| formula | symmetry | case | functional | remark | result |
|---|---|---|---|---|---|
| Cs2BaBr4 | I-42d | - | ML-r2SCAN+rVV10 | - | bulk modulus 18.9 GPa |
| (310) ordered GaSb$_{0.75}$As$_{0.25}$ surface | No. 215 | from the bulk band edges | ML-hybrid DFT (HSE06) | - | ionization potential 4.73 eV |
| (011) SrScAgTe$_{2}$S surface | No. 63 | from the bulk band edges | ML-hybrid DFT (HSE06) | - | ionization potential 5.39 eV |
| GaAlO$_{3}$ | No. 155 | Zn incorporated on the Ga sublattice (Zn$_{\mathrm{Ga}}$) | ML-DD-RSH-CAM | further charges may be stable | transition level above valence band (0/-1) 2.19 eV |
| Cs$_{4}$HfO$_{4}$ | No. 2 | - | ML-DFT (r2SCAN) | - | hole mass 7.1 m_e |
| NiCo$_{2}$Au | No. 119 | - | ML-DFT (r2SCAN) | - | shear modulus 65 GPa |
| single-layer Sb$_{2}$Te$_{3}$ supported on Rh(100) | - | - | ML-r2SCAN+rVV10 with HSE06 band edges | this method failed a lab check | electron barrier -0.12 eV |
| MnIr4Ga2Si | R-3m | - | ML-DFT (r2SCAN) | - | formation energy -0.49 eV/atom |
| cubic Rb$_{3}$AuO(110) deposited on tetragonal BaTiO$_{3}$(100) | - | - | ML-r2SCAN+rVV10 with HSE06 band edges | - | valence offset (film less substrate) 1.72 eV |
| tetragonal LaCuOS(001) deposited on cubic K$_{2}$Se(110) | - | - | ML-r2SCAN+rVV10 with HSE06 band edges | - | valence offset (film less substrate) 0.82 eV |
| LaSc$_{0.25}$Al$_{0.75}$O$_{3}$/KSb$_{0.5}$Ta$_{0.5}$O$_{3}$ heterojunction, (001) orientation, at the in-plane lattice constant of LaAl$_{0.75}$Sc$_{0.25}$O$_{3}$ | - | - | an ML model of a dielectric-dependent hybrid with spin–orbit coupling | this method failed a lab check | electron barrier from the first layer into the second -0.93 eV |
| Mg$_{0.875}$Zn$_{0.125}$Se/In$_{0.75}$Al$_{0.25}$As$_{0.125}$P$_{0.875}$ heterojunction, (001) orientation, at the in-plane lattice constant of InP | - | - | ML-HSE06 with spin–orbit coupling | this method failed a lab check | electron barrier from the first layer into the second -0.40 eV |
| (001) ZnSr$_{2}$O$_{3}$ surface | No. 62 | - | ML-DFT (r2SCAN) | - | ionization potential 4.05 eV |
| β-In$_{0.5}$Al$_{1.5}$O$_{3}$/β-Ga$_{2}$O$_{3}$ heterojunction, ($\bar{2}$01) orientation, at the in-plane lattice constant of β-Al$_{0.25}$Ga$_{1.75}$O$_{3}$ | - | - | an ML model of a dielectric-dependent hybrid with spin–orbit coupling | this method failed a lab check | electron barrier from the first layer into the second -0.98 eV |
| LiGeTe2 | R-3m | (10-14) surface | ML-r2SCAN+rVV10 | - | work function 4.96 eV |
| Nb$_{3}$Ga$_{2}$/InAlP$_{2}$(110) interface | - | - | ML-DFT (r2SCAN) | - | interface energy 0.73 J/m² |
| (111) HfNb$_{3}$ surface | No. 221 | - | ML-DFT (r2SCAN) | - | adsorption energy of H2O by r2SCAN -0.92 eV |
| LaAu$_{2}$Bi | No. 225 | - | ML-DFT (r2SCAN) | - | shear modulus 13.6 GPa |
| (Y,Pm)O$_{x}$-inserted amorphous SiO$_{2}$/HfO$_{2}$ (inserted cations: 75% Y, 25% Pm) | - | - | ML-DFT (r2SCAN) | a learned potential made the glass; this method failed a lab check; the HfO2 is largely crystalline | threshold shift -0.435 V |
| Y(CO$_{3}$)Cl | No. 189 | - | ML-DFT (r2SCAN) | - | electron effective mass 2.32 m_e |
| amorphous Pr2Zr2O7 on GaN | - | - | ML-r2SCAN with hybrid band edges | a learned potential made the glass; this method failed a lab check; 4f levels left out | electron barrier 1.57 eV |
| ordered K$_{2}$Te$_{0.5}$S$_{0.5}$ | No. 1 | at 300 K | ML-r2SCAN+rVV10 | - | isotopically pure lattice thermal conductivity 0.85 W/(m K) |
| ordered CdTe$_{0.25}$Se$_{0.75}$ | No. 160 | Li incorporated on the Cd sublattice (Li$_{\mathrm{Cd}}$), in the growth that favours it most | ML-r2SCAN+rVV10 with HSE06 band edges | further charges may be stable | formation energy with Fermi level in mid gap 0.24 eV |
| K$_{4}$Be$_{3}$O$_{5}$ | No. 15 | - | ML-hybrid DFT (HSE06) | - | estimated band gap 4.89 eV |